Surrogate-model predictions

According to ML-predicted HSE06, the B_Hf-Mn_Hf pair in HfZrO4 (Pc) (an ordered alloy) (remark: shallow levels aren't counted) has a E_C − ε(-3/-4) of 0.79 eV.

According to estimated HSE06, the F interstitial directly beside a single Fe interstitial in bulk hexagonal BN (remark: shallow levels aren't counted) has a depth of the +1/0 level below the CBM of 3.57 eV.

At the surrogate HSE06 level, Na replacing a Ga atom paired with a V_Ga vacancy in InGaZnO4 (P2/m) (an ordered alloy) (remark: shallow levels aren't counted) shows a depth of the -2/-4 level below the CBM of 0.48 eV.

At the ML-predicted HSE06 level, an interstitial Ni atom paired with Mg at a site normally held by C at nearest-neighbour distance in C (Fd-3m) (remark: shallow levels aren't counted) shows a charge transition level (0/-1) below the conduction band minimum of 2.39 eV.

At the ML-predicted HSE06 level, Hf at a C site paired with a Mg atom occupying a Si site in 4H-SiC (P63mc) (remark: shallow levels aren't counted) shows a transition level below conduction band (+1/0) of 2.2 eV.

At the estimated HSE06 level, a Mn interstitial beside N in place of one O atom in baddeleyite-type HfO2 (remark: shallow levels aren't counted) shows a +4/+3 level below the conduction band minimum of 4.43 eV.

At the estimated HSE06 level, copper replacing an indium atom paired with sulfur substituting for phosphorus in zinc-blende InP (remark: shallow levels aren't counted) shows a 0/-1 thermodynamic level below the CBM of 1.16 eV.

At the surrogate HSE06 level, a vacancy of Si next to interstitial Fe in diamond cubic Si (Fd-3m) (remark: shallow levels aren't counted) shows a +1/0 transition level relative to the CBM (downward) of 1.02 eV.